Surrogate-model predictions

zinc blende ZnSe (#216), pair made of a substitutional Ge impurity at the Zn site and a substitutional Mg impurity at the Zn site by ML-predicted HSE06 (remark: shallow levels aren't counted) → (+2/0) transition level below the conduction band 1.01 eV
Cu<sub>2</sub>O (#224), pair made of a substitutional N impurity at the O site and Co in an interstitial position by ML-estimated HSE06 (remark: shallow levels aren't counted) → (+2/+1) double donor level below the conduction band 1.99 eV
diamond cubic Si (Fd-3m), interstitial Co next to interstitial Li by ML-HSE06 (remark: shallow levels aren't counted) → (+1/0) donor level below the conduction band 0.14 eV
quartz-type GeO<sub>2</sub>, pair made of a substitutional Li impurity at the Ge site and interstitial O by ML-estimated HSE06 (remark: shallow levels aren't counted) → (+1/0) donor level below the conduction band 3.93 eV
HfO<sub>2</sub> (#29), pair made of a substitutional Cu impurity at the Hf site and a substitutional F impurity at the O site by estimated HSE06 (remark: shallow levels aren't counted) → (-2/-4) transition level below the conduction band 0.3 eV
monoclinic Ga<sub>2</sub>O<sub>3</sub>, pair made of a substitutional Ta impurity at the Ga site and Li in an interstitial position by ML-HSE06 (remark: shallow levels aren't counted) → (+3/+2) triple donor level below the conduction band 1.21 eV
wurtzite BeO (#186), pair made of a substitutional Cd impurity at the Be site and a substitutional Ga impurity at the Be site by ML-HSE06 (remark: shallow levels aren't counted) → (-3/-5) transition level below the conduction band 0.05 eV
HfZrO4 (Pc), K on Hf's site next to Mg on Hf's site, an ordered alloy by estimated HSE06 (remark: shallow levels aren't counted) → (-2/-3) triple acceptor level below the conduction band 4.03 eV